Estimated by a model fitted to DFT

In0.5Ga0.5As, with In and Ga in alternate (001) planes (the real alloy is mostly random), nearest-neighbor pair of W on the Ga site and S at an As site by estimated HSE06 → energy lowering upon pairing, S_As(+1) + W_Ga(+1) → S_As–W_Ga(+2) -0.2 eV